FeSi2 in Fm-3m, Fe and Si on each other's sites, charge: 0
functional: ML-DFT-r2SCAN
antisite pair formation energy (nearby sites): 2.25 eV

Co2GeS4 in No. 227
functional: ML-DFT-r2SCAN
predicted energy gap: 0.00 eV

MgZnSe2 in No. 31, Mn-on-Mg substitution, in the growth that favours it most
functional: ML-r2SCAN+rVV10 with HSE06 band edges
remark: further charges may be stable
defect formation energy at mid-gap: -0.13 eV

MgGaF5 in P212121, F vacancy
functional: ML-DFT-HSE06
remark: further charges may be stable
acceptor level (0/−) above Ev: 6.56 eV

Pt3Tc2Tl(113) surface in No. 123
functional: ML-DFT-r2SCAN
r2SCAN-calculated adsorption energy E_ads for CO: -1.96 eV

MnSbMoO6 in P42nm
functional: ML-r2SCAN+U
effective mass of holes: 4.1 m_0

crystalline Pt3Ru on amorphous ZrO2
functional: ML-DFT-r2SCAN
remark: a learned potential made the glass
unrelaxed interfacial separation energy per unit area: 1.55 J/m²

Ba0.5Sr0.5HfO3/SrHf0.25Sn0.75O3 on KNbO3(001)
functional: an ML model of a dielectric-dependent hybrid + SOC
remark: this method failed a lab check
conduction-band offset (SrHf0.25Sn0.75O3 minus Ba0.5Sr0.5HfO3): -0.67 eV

amorphous 60Ga2O3–40In2O3 (mol%)
functional: ML-r2SCAN+rVV10
remark: a learned potential made the glass
ΔE_form: -1.91 eV atom⁻¹

WS2 (0001)/Si (100) heterointerface, lattice match 2
functional: ML-r2SCAN+rVV10 with HSE06 band edges
valence-band offset (WS2 minus Si): -0.20 eV

amorphous 93.3SiO2–3.6Ta2O5–3.1TiO2 (mol%)
functional: an ML model of a learned potential
mass per unit volume: 2.53 g cm⁻³

ZnGaGeAs3 in No. 8
functional: ML-HSE06 + SOC
electron effective mass: 0.082 m_0

amorphous Ag39Cu28W17Nb16 oxide
functional: ML-DFT-r2SCAN
remark: a learned potential made the glass
zero-frequency dielectric constant: 17.2

Y3PuO8 in Cmcm
functional: ML-DFT-r2SCAN
electron effective mass: 10.0 m_0

TiN(001) on Nb2O5(100) (B-type pentoxide structure)
functional: ML-r2SCAN+rVV10
remark: this method failed a lab check
work of separation: 1.39 J/m²

K7Mg7SiAs9 in No. 15
functional: ML-r2SCAN+rVV10
remark: without LO-TO splitting
highest Γ-point phonon frequency: 416 cm⁻¹